Estimated by a model fitted to DFT

Within surrogate HSE06, a vacancy of N next to interstitial F in wurtzite GaN is found to have a binding energy (Fermi level at the conduction band's bottom) of 1.6 eV.

Mo on Hf's site next to Se on O's site in monoclinic HfO2 in P21/c was studied in ML-HSE06, where its binding energy for E_F pinned at the conduction band's bottom equals 1.21 eV.

La at an Al site paired with a Zr_Al substitution in wurtzite AlN was studied in estimated HSE06, where its fixed-charge binding energy for La_Al(0) + Zr_Al(-1) → La_Al–Zr_Al(-1) equals 0.51 eV.

Ba on Zr's site next to Y on Zr's site in monoclinic ZrO2 was studied in estimated HSE06, where its binding energy, neutral complex from neutral partners equals 0.66 eV.

Within ML-predicted HSE06, a chlorine atom occupying an oxygen site beside a beryllium atom occupying an aluminum site in α-Al2O3 is found to have a binding energy with the Fermi level at the valence band's top of 0.83 eV.

Within surrogate HSE06, W on C's site next to interstitial Co in diamond is found to have a charge-conserving binding energy for W_C(0) + Co_i(+1) → W_C–Co_i(+1) of 1.58 eV.

Sulfur in place of one molybdenum atom next to a V_S vacancy in 2H-MoS2 in P63/mmc was studied in ML-predicted HSE06, where its binding energy of the pair in charge state -1 equals 0.93 eV.

Within ML-predicted HSE06, a sodium interstitial beside selenium on the silicon site in silicon is found to have a binding energy (positive if they attract) (Se_Si(0) + Na_i(+1) → Se_Si–Na_i(+1)) of 0.48 eV.

The Sn-on-Si substitution adjacent to Sc substituting for Hf in hafnon, HfSiO4 was studied in ML-HSE06, where its binding energy (positive if they attract) (Sc_Hf(0) + Sn_Si(0) → Sc_Hf–Sn_Si(0)) equals 0.27 eV.

Interstitial Na next to interstitial Na in α-quartz SiO2 in P3221 was studied in estimated HSE06, where its binding energy (positive if they attract) (between neutral defects) equals 3.46 eV.

One Mg atom in place of a host In atom directly beside a single S atom replacing O in c-In2O3 was studied in surrogate HSE06, where its binding energy (positive if they attract) (Mg_In(-1) + S_O(0) → Mg_In–S_O(-1)) equals 0.23 eV.

Within estimated HSE06, substitutional Y on the Hf sublattice beside Ge at a Zr site in HfZrO4 in Pc (an ordered alloy) is found to have a binding energy (positive if they attract) (Ge_Zr(-2) + Y_Hf(-1) → Ge_Zr–Y_Hf(-3)) of -0.15 eV.

Within ML-predicted HSE06, the In_Sr substitutional defect paired with a vacant O site at nearest-neighbour distance in antiferrodistortive SrTiO3 is found to have an energy gain upon In_Sr(0) + v_O(+2) → In_Sr–v_O(+2) of 0.07 eV.

Within ML-predicted HSE06, the Hf_Ga-F_i complex in beta-Ga2O3 is found to have a binding energy (positive if they attract) (Hf_Ga(+1) + F_i(-1) → Hf_Ga–F_i(0)) of 1.01 eV.

The Ge_Si-Mn_i complex in 4H-SiC was studied in surrogate HSE06, where its E_B (neutral) equals -0.01 eV.

Within ML-HSE06, the nearest-neighbour configuration of substitutional Ta on the La site and the Be-on-Al substitution in rhombohedral LaAlO3 is found to have an energy lowering upon pairing, Be_Al(-1) + Ta_La(0) → Be_Al–Ta_La(-1) of 0.19 eV.